Estimated by a model fitted to DFT

* Fm-3m Xe(110) on I-43d Bi4Ge3O12(110): surrogate r²SCAN+rVV10 work of separation (WoS) 0.26 J m-2
* tetragonal Nb<sub>3</sub>Si<sub>2</sub>(100) with a cubic Nb<sub>3</sub>Sn(100) overlayer: surrogate r²SCAN+rVV10 work of separation (WoS) 3.96 J m-2
* orthorhombic Ba<sub>2</sub>PdF<sub>6</sub>(100) with a cubic KMgF<sub>3</sub>(100) overlayer: surrogate r²SCAN+rVV10 work of separation (WoS) 1.04 J m-2
* rhombohedral RbDyO<sub>2</sub>(10-11) with a bcc Nb(110) overlayer: surrogate r²SCAN+rVV10 (remark: this method failed a lab check: work of separation) work of separation (WoS) 1.27 J m-2
* hexagonal Be(10-11) with a hexagonal Co(10-11) overlayer: surrogate r²SCAN+rVV10 work of separation (WoS) 4.7 J m-2
* cubic NaCl(100) with a hexagonal Cd(0001) overlayer: surrogate r²SCAN+rVV10 (remark: this method failed a lab check: work of separation) work of separation (WoS) 0.28 J m-2
* WC-type MoP(10-10) with a CsCl-type NdCd(100) overlayer: surrogate r²SCAN+rVV10 work of separation (WoS) 2.64 J m-2
* MAX-phase Ti<sub>2</sub>GaN(0001) with a L12 VIr<sub>3</sub>(100) overlayer: surrogate r²SCAN+rVV10 work of separation (WoS) 6.7 J m-2